Machine-learning estimates, not calculations

We ran estimated HSE06 on the nearest-neighbour pair of an interstitial Cu atom and the Be interstitial in ferroelectric orthorhombic HfO2 and found that its charge-conserving binding energy for Be_i(+2) + Cu_i(+2) → Be_i–Cu_i(+4) is -0.55 eV.